# A fitted model's guesses for real and hypothetical materials

When amorphous Si0.58B0.38La0.04O1.79 is calculated with ML-r²SCAN with HSE06's shift (remark: a learned potential made the glass; this method failed a lab check), the estimated Tauc-plot optical bandgap is 7.17 eV.